Estimates, from a fitted model

# ML-estimated compression modulus [GPa]
cubic Li₂₄Si₁₃₆ [Fd-3m] 84
Sm₀.₁₉₉₇La₄.₇₉₂₃Si₂.₄₁₆Cu₀.₅₉₂ 52
Re3Ga 287
Ge₀.₁Se₀.₉ 15.2
Ba₃Ti₃CdO₁₀ 126
Sc₂CdSnP₄ 67
Li8TiO6 [R-3] 89
LiFeAs₂H₂O₆ 42.2